Properties predicted by machine learning (not first-principles results).

ML-r2SCAN+rVV10 gives Ba2ZnAs2(010) [Ibam] with a Pt2B(0001) [P63/mmc] overlayer (remark: this method failed a lab check) an ideal work of separation of 1.64 J/m2.